These calculated values have been blurred a little, so none is exact.

Note on the crystalline W–amorphous ZrO2 interface, interfacial oxygen 2 nm⁻² (remark: a learned potential made the glass): unrelaxed work of separation with approximate r²SCAN is 4.23 J/m².
The entry for BiOCl monolayer supported on NiSi2 (110) records the approximate r2SCAN+rVV10 unrelaxed work of separation as about 0.37 J/m².
The approximate r²SCAN prediction for the unrelaxed work of separation of the crystalline Ir3V–amorphous HfSiO4 interface, interfacial oxygen 7 nm⁻² (remark: a learned potential made the glass) is 1.61 J/m².
In the approximate r2SCAN+rVV10 description of PtS2 monolayer supported on Ni (100), the unrelaxed work of separation is about 1.9 J/m².
Within the approximate r²SCAN approximation, the unrelaxed work of separation for the crystalline Nb3TiN4–amorphous HfO2 interface, interfacial oxygen 2 nm⁻² (remark: a learned potential made the glass) takes the value about 4.1 J/m².
With approximate r²SCAN, the unrelaxed work of separation for crystalline Ta on amorphous ZrO2 with 4.5 O/nm² between them (remark: a learned potential made the glass) is about 3.88 J/m².
The approximate r2SCAN+rVV10 unrelaxed work of separation for h-BN monolayer supported on Pd (111) is 0.78 J/m².
For the unrelaxed work of separation for arsenene monolayer supported on Ti (0001) (remark: the sheet didn't stay whole), the approximate r2SCAN+rVV10 value is 4.5 J/m².
The approximate r2SCAN+rVV10 result for the unrelaxed work of separation of MoSi2N4 monolayer supported on Cr (110) is about 1.13 J/m².
